Estimates, from a fitted model

Columns: ML-estimated energy of formation [eV per atom]; ML-estimated volume per atom [Å³]
Co₄UGe₂P₂S₁₄: -0.65 20
Hg₃Np: -0.27 23
Rb2ThBr6: -2.1 36
PuRh: -0.70 19.8
CdU: 0.01 24
Ni₉U₁₃: -0.18 18.9
Ta₃Sc₃PuO₁₄: -3.5 12.0
PuFe: -0.11 17.7